Surrogate-model predictions

Calculations on Cu$_2$GeTe$_3$(010) [Imm2]/BaNbO$_3$(100) [Pm$\bar{3}$m] with estimated r2SCAN+rVV10 yield a work per unit area to separate the interface into two free surfaces of 0.96 J/m².

Calculations on CaO(100) [Fm$\bar{3}$m]/BaBr$_2$(100) [Pnma] with estimated r2SCAN+rVV10 yield a work per unit area to separate the interface into two free surfaces of 0.29 J/m².

Calculations on Ru(0001) [P6$_3$/mmc]/YSi$_2$(001) [I4$_1$/amd] with estimated r2SCAN+rVV10 yield a work per unit area to separate the interface into two free surfaces of 4.2 J/m².

Calculations on IrO$_2$(100) [P4$_2$/mnm]/SmSI(0001) [R$\bar{3}$m] with estimated r2SCAN+rVV10 (remark: this method failed a lab check: work of separation) yield a work per unit area to separate the interface into two free surfaces of 0.41 J/m².

Calculations on TaSb$_2$(10$\bar{1}$) [C2/m]/MgF$_2$(101) [P4$_2$/mnm] with estimated r2SCAN+rVV10 (remark: this method failed a lab check: work of separation) yield a work per unit area to separate the interface into two free surfaces of 0.3 J/m².

With estimated r2SCAN+rVV10, we obtain for HfRu(100) [Pm$\bar{3}$m]/As(0001) [R$\bar{3}$m] a work per unit area to separate the interface into two free surfaces of 2.69 J/m².

With estimated r2SCAN+rVV10, we obtain for W(111) [Im$\bar{3}$m]/HfW$_2$(100) [Fd$\bar{3}$m] a work per unit area to separate the interface into two free surfaces of 5.77 J/m².

With estimated r2SCAN+rVV10, we obtain for NbIr$_3$(100) [Pm$\bar{3}$m]/Sr$_2$Si(001) [Pnma] (remark: this method failed a lab check: work of separation) a work per unit area to separate the interface into two free surfaces of 3.14 J/m².

With estimated r2SCAN+rVV10, we obtain for Pb(111) on ZrSi2(001) (C49 structure) (remark: this method has passed no lab check, and failed one on pairs that react) a reversible work per unit area to separate the interface into two free surfaces of 1.25 J/m².

With estimated r2SCAN+rVV10, we obtain for ScNi$_2$(111) [Fd$\bar{3}$m]/AgYTe$_2$(101) [P$\bar{4}$2$_1$m] (remark: this method failed a lab check: work of separation) a work per unit area to separate the interface into two free surfaces of 1.82 J/m².

Calculations on MgBe$_2$N$_2$(0001) [P$\bar{3}$m1]/NiPS$_3$(001) [C2/m] with estimated r2SCAN+rVV10 yield a work per unit area to separate the interface into two free surfaces of 0.45 J/m².

With estimated r2SCAN+rVV10, we obtain for Ta$_5$B$_6$(010) [Cmmm]/CaF$_2$(110) [Fm$\bar{3}$m] (remark: this method failed a lab check: work of separation) a work per unit area to separate the interface into two free surfaces of 0.65 J/m².

With estimated r2SCAN+rVV10, we obtain for MgB$_2$(10$\bar{1}$1) [P6/mmm]/Ir(100) [Fm$\bar{3}$m] a work per unit area to separate the interface into two free surfaces of 4.43 J/m².

Calculations on Nb$_2$Se$_3$(10$\bar{1}$) [P2$_1$/m]/Sc$_4$C$_3$(110) [I$\bar{4}$3d] with estimated r2SCAN+rVV10 (remark: this method failed a lab check: work of separation) yield a work per unit area to separate the interface into two free surfaces of 1.99 J/m².

With estimated r2SCAN+rVV10, we obtain for NiSi$_2$(111) [Fm$\bar{3}$m]/CsN$_3$(100) [I4/mcm] (remark: this method failed a lab check: work of separation) a work per unit area to separate the interface into two free surfaces of 0.55 J/m².

With estimated r2SCAN+rVV10, we obtain for Cmcm ScSi(010) on Pm-3m YMg(100) a work per unit area to separate the interface into two free surfaces of 2.55 J/m².

Calculations on Pmn21 Ag3PS4(010) on P-3m1 MgBr2(0001) with estimated r2SCAN+rVV10 yield a work per unit area to separate the interface into two free surfaces of 0.21 J/m².

Calculations on Sr$_3$As$_4$(010) [Fdd2]/Li$_2$S(110) [Fm$\bar{3}$m] with estimated r2SCAN+rVV10 yield a work per unit area to separate the interface into two free surfaces of 0.71 J/m².

With estimated r2SCAN+rVV10, we obtain for Ag(100) [Fm$\bar{3}$m]/BaZnF$_4$(010) [Cmc2$_1$] (remark: this method failed a lab check: work of separation) a work per unit area to separate the interface into two free surfaces of 0.46 J/m².

Calculations on Pa-3 CuS2(110) on Pm-3n W(110) with estimated r2SCAN+rVV10 yield a work per unit area to separate the interface into two free surfaces of 4.42 J/m².

With estimated r2SCAN+rVV10, we obtain for Ag(110) [Fm$\bar{3}$m]/BiOBr(001) [P4/nmm] (remark: this method failed a lab check: work of separation) a work per unit area to separate the interface into two free surfaces of 0.52 J/m².

With estimated r2SCAN+rVV10, we obtain for Ca$_2$SnO$_4$(101) [Pbam]/KLaO$_2$(0001) [R$\bar{3}$m] a work per unit area to separate the interface into two free surfaces of 0.45 J/m².

Calculations on P63/mmc Ti(10-11) on Pmc21 AlGaN2(100) [wurtzite (11-20)] with estimated r2SCAN+rVV10 (remark: this method failed a lab check: work of separation) yield a work per unit area to separate the interface into two free surfaces of 3.45 J/m².

Calculations on Cs(100) [Im$\bar{3}$m]/PrHg(100) [Pm$\bar{3}$m] with estimated r2SCAN+rVV10 yield a work per unit area to separate the interface into two free surfaces of 0.69 J/m².

Calculations on P63/mmc VP(10-10) on P-3m1 PtS2(0001) with estimated r2SCAN+rVV10 (remark: this method failed a lab check: work of separation) yield a work per unit area to separate the interface into two free surfaces of 0.46 J/m².

Calculations on I41md NbP(001) on P-4m2 AlInAs2(100) [zincblende (110)] with estimated r2SCAN+rVV10 (remark: this method failed a lab check: work of separation) yield a work per unit area to separate the interface into two free surfaces of 2.72 J/m².

Calculations on W$_5$Si$_3$(110) [I4/mcm]/BN(0001) [P6$_3$/mmc] with estimated r2SCAN+rVV10 (remark: this method failed a lab check: work of separation) yield a work per unit area to separate the interface into two free surfaces of 0.46 J/m².

With estimated r2SCAN+rVV10, we obtain for R-3m CuGaO2(01-12) on I-42d AgGaS2(101) a work per unit area to separate the interface into two free surfaces of 0.98 J/m².

With estimated r2SCAN+rVV10, we obtain for Ag(110) [Fm$\bar{3}$m]/TaBO$_4$(110) [I4$_1$/amd] (remark: this method failed a lab check: work of separation) a work per unit area to separate the interface into two free surfaces of 0.64 J/m².

Calculations on R-3m B6O(0001) on R-3 CaSnO3(0001) with estimated r2SCAN+rVV10 yield a work per unit area to separate the interface into two free surfaces of 0.65 J/m².

Calculations on Mg(10$\bar{1}$0) [P6$_3$/mmc]/ZnS(100) [F$\bar{4}$3m] with estimated r2SCAN+rVV10 (remark: this method failed a lab check: work of separation) yield a work per unit area to separate the interface into two free surfaces of 1.14 J/m².

With estimated r2SCAN+rVV10, we obtain for HoTl(111) [Pm$\bar{3}$m]/K$_2$Se(111) [Fm$\bar{3}$m] (remark: this method failed a lab check: work of separation) a work per unit area to separate the interface into two free surfaces of 0.88 J/m².